Properties predicted by machine learning (not calculations):

According to ML-r2SCAN meta-GGA, C14H12O4 [P-1] has a hole effective mass m_h* of 5.7 m_0.

According to ML-r2SCAN meta-GGA, O5Pr2S2Ti2 [I4/mmm] has a hole effective mass m_h* of 0.82 m_0.

According to ML-r²SCAN+U, HfMg28TiV2O32 [P4/mmm] has a hole effective mass m_h* of 25.2 m_0.

According to ML-r2SCAN meta-GGA, BiEr3S6 [Pnnm] has a hole effective mass m_h* of 1.11 m_0.

At the ML-r²SCAN+rVV10 level, BaPb2S3 [P213] shows a hole effective mass m_h* of 0.97 m_0.

According to ML-r²SCAN+rVV10, Cl2K [Pnna] has a hole effective mass m_h* of 4.1 m_0.

At the ML-r²SCAN+rVV10 level, C4H7ClN2Na2O4S [Imma] shows a hole effective mass m_h* of 4.0 m_0.

According to ML-r2SCAN meta-GGA, Ag3AuSe2 [I4_132] has a hole effective mass m_h* of 0.91 m_0.